Estimated by a model fitted to DFT

We ran ML-estimated HSE06 on H_int in the +1 charge state in In2O3 [Ia-3] (bixbyite) and found that its activation energy for migration is 0.96 eV. We ran ML-estimated r2SCAN on interstitial Cu in the -1 charge state in zinc-blende BAs and found that its hopping barrier for long-range diffusion is 1.15 eV.